At the ML-r2SCAN with HSE06 band edges level, LaZn on α-Ga2O3(0001) (remark: this method failed a lab check) shows an n-type SBH of 0.00 eV. At the ML-r2SCAN+rVV10 level, ZnMn3Ti8H24O16F22 [P1, no. 1] shows a mh of 29.0 mₑ. According to ML-DFT (r2SCAN), a (100)-oriented surface of VRb3F6 [C2/m, no. 12] (from the bulk band edges) has an E_vac − E_VBM of 3.20 eV. At the ML-DFT (r2SCAN) level, the (11-22) surface of LaAl2 [P63/mmc] shows a work function φ of 3.25 eV. According to ML-r2SCAN+rVV10, BiSbO3 [R-3, no. 148] (temperature: 300) has an isotope-pure κph at T = 300 K, averaged over directions (BTE, r2SCAN) of 3.6 W m⁻¹ K⁻¹. According to ML-r2SCAN+rVV10, a (20-1)-oriented surface of RbSb2S4Br [C2/m, no. 12] (from the bulk band edges) has an E_vac − E_VBM of 5.17 eV. At the ML-DFT (r2SCAN) level, BiAg2SbS4 [Imma, no. 74] (300 K) shows a lattice thermal conductivity κ_pure of isotopically pure material of 0.83 W m⁻¹ K⁻¹. At the ML-PBEsol+U level, BaRuO4 [I41/a] shows a static dielectric constant of 13.4. According to ML-r2SCAN+rVV10, the neutral V_Te defect in SrTe2 [Pa-3, no. 205] (Te-rich limit) has a formation energy E_f of 1.10 eV. At the ML-r2SCAN+rVV10 level, P2O5(100) [Pnma] covered by HfO2(110) [Fm-3m] (remark: this method failed a lab check) shows a work of separation (WoS) of 0.40 J m-2. At the ML-HSE06+SOC level, the HgxZn1−xS (x = 0.625)/GaAs1−xPx (x = 0.3125) interface on a (001) GaAs substrate (remark: this method failed a lab check) shows a CBO (GaAs0.6875P0.3125 − Hg0.625Zn0.375S) of 1.10 eV. According to an ML model of a learned potential, Si0.63Y0.37OxNy glass (N/(N+O) = 0.37) has a density of 3.75 g/cm³.